Machine-learning estimates for real and hypothetical materials (not calculations).

ML-r2SCAN+rVV10 with HSE06 band edges run on Cu2CdSnTeSe3 (space group Cm), interstitial H, in the growth that favours it most (remark: further charges may be stable) finished: defect formation enthalpy with the Fermi energy at midgap = 1.48 eV
ML-r2SCAN run on Au5Ga2In5Sn3 (space group P4/nmm), (101) slab finished: meta-GGA (r2SCAN) adsorption energy for *H = 0.11 eV
ML-r2SCAN with HSE06 band edges run on HgMg4S5 (space group I-4m2), antisite Hg on the S sublattice (remark: further charges may be stable) finished: (+1/0) donor level above the valence band = 2.06 eV
ML-HSE06 run on In3AlO6 (space group R-3), N on O's site (remark: further charges may be stable) finished: (0/-1) acceptor level above the valence band = 1.96 eV
ML-HSE06 run on CsSe2V (space group P-1), (010) slab, from the bulk band edges finished: ionization energy = 4.02 eV
ML-r2SCAN run on BiIn2Pd6 (space group P-62m) finished: B0 = 130 GPa
ML-r2SCAN+rVV10 run on BeC2N2S2 (space group P-1) (remark: without LO-TO splitting) finished: highest Γ-point phonon frequency = 2115 cm-1
ML-r2SCAN run on InN2Zr2 (space group R3m) finished: bulk resistivity at room temperature = 49 micro-ohm cm
ML-r2SCAN+rVV10 with HSE06 band edges run on LaP (100) [Fm-3m] covered by TeO3 (01-12) [R-3c] finished: barrier height for holes going from TeO3 to LaP = -2.87 eV
ML-HSE06 run on Ni2Se6Ta (space group C2/m) finished: estimated energy gap = 0.00 eV
ML-HSE06 run on RuSe3Y4 (space group Cmmm) finished: estimated energy gap = 0.00 eV
ML-HSE06 run on CaIn2O4 (space group Fd-3m), N dopant on an O site (remark: further charges may be stable) finished: (0/-1) acceptor level above the valence band = 2.09 eV
ML-r2SCAN run on Al2Nb2Ti (space group P4/mbm), (101) slab finished: surface formation energy = 2.30 J/m^2
ML-r2SCAN run on TlFe5Rh2O12 (space group R-3m), at 300 K finished: isotope-pure lattice thermal conductivity (LTC) = 7.7 W/(m K)
ML-r2SCAN run on BaLi2O4Si (space group P63cm) finished: static k value = 11.7
ML-r2SCAN run on Al16Os7Zr6 (space group Fm-3m) finished: estimated energy gap = 0.00 eV